Learned estimates of DFT results for known or invented materials

crystal  symmetry  system  method  remark  result
HfZrCdSi2O9  P-1  (01-1)-oriented surface, from the bulk band edges  ML-r2SCAN  -  ionization potential 7.92 eV
Pt(111) coating on sinoite-type Si2N2O(110)  -  -  ML-r²SCAN+rVV10  this method failed a lab check  work of separation 1.95 J/m²